C5H4N2O5Pb (P21/c) by ML-HSE06 → predicted VBM–CBM gap 4.00 eV
monoclinic La<sub>14</sub>W<sub>5</sub>O<sub>36</sub> (C2) by ML-HSE06 → predicted VBM–CBM gap 4.48 eV
orthorhombic Er<sub>6</sub>CoTe<sub>2</sub> (Amm2) by ML-HSE06 (remark: 4f levels left out) → predicted VBM–CBM gap 0.00 eV
CsYZn2Cl8 (R-3) by ML-HSE06 → predicted VBM–CBM gap 5.91 eV